Machine-learning estimates, not calculations

hexagonal La2O3 in P-3m1, Hf on La's site next to Ti on La's site by ML-HSE06 -> binding energy of the complex formed via Hf_La(+1) + Ti_La(+1) → Hf_La–Ti_La(+2) 0.28 eV
monoclinic ZrO2, Ga substituting for Zr next to I at an O site by estimated HSE06 -> complex binding energy with E_F at the conduction band's bottom 1.39 eV
GaSb in F-43m, migration of interstitial Pd, zinc-blende, charge +2 by ML-HSE06 -> hopping barrier for long-range diffusion 0.65 eV
diamond, -1 state of Au on the C site paired with a C vacancy by ML-r2SCAN -> migration enthalpy 9.72 eV
monoclinic HfO2 in P21/c, N_i interstitial beside an extra, interstitial lithium atom by ML-predicted HSE06 (remark: shallow levels aren't counted) -> transition level above valence band (0/-2) 3.43 eV
zinc-blende ZnSe in F-43m, O at a site normally held by Se adjacent to Al substituting for Zn by ML-predicted HSE06 -> binding energy of the +1 complex 0.24 eV
quartz (SiO2) in P3221, aluminum replacing a silicon atom next to substitutional sodium on the silicon sublattice by surrogate HSE06 -> binding energy for E_F pinned at the conduction band's bottom -2.26 eV
GeO2, P interstitial in charge state +1, α-quartz by estimated r2SCAN -> energy barrier for diffusion (excluding formation) 1.33 eV
SiC, vacancy-assisted Nb on C sites (with V_C) in charge state +1, 3C by surrogate r2SCAN -> hopping barrier for long-range diffusion 6.16 eV
diamond cubic Si, Cl interstitial with interstitial Cu as its nearest neighbour by ML-HSE06 (remark: shallow levels aren't counted) -> E(+1/0) − E_VBM 0.7 eV
rhombohedral LaAlO3 in R-3c, nearest-neighbour configuration of interstitial H and the Nb-on-La substitution by surrogate HSE06 -> stabilization energy of the pair in Nb_La(0) + H_i(-1) → Nb_La–H_i(-1) 0.72 eV
wurtzite ZnO, Sb on the Zn sublattice and S substituting for O on neighbouring sites by ML-predicted HSE06 -> binding energy associated with S_O(0) + Sb_Zn(+3) → S_O–Sb_Zn(+3) -0.03 eV